Estimates, from a fitted model

It is well established that the ML-estimated highest optical mode frequency of SrGd₂NiO₅ is 751 cm⁻¹.
Recall: the ML-estimated highest optical mode frequency of Mo₀.₇₅Nb₂.₂₅Ge is 291 cm⁻¹.
# ML-estimated highest phonon frequency of Be0.95Sr0.05Te: 533 cm-1
Worth remembering: rhombohedral KYTe₂ (R3̄m) has an ML-estimated highest phonon frequency of 164 cm⁻¹.